Formula, Symmetry, Theory, Static dielectric constant
Ba5Ge2N6, C2/c, ML-DFT-r2SCAN, 27.2